Crystal; Symmetry; Functional; Plasma frequency [eV]
Y₅Cr₂Cu₄N₅; No. 141; ML-r2SCAN meta-GGA; 2.27